compound, space group, functional, mean lattice thermal conductivity with one isotope of each element at 300 K by the Boltzmann equation in r2SCAN [W/(m K)]
CsNb₃O₁₇U₃, "Pnnm, orthorhombic", ML-DFT-r2SCAN, 1.35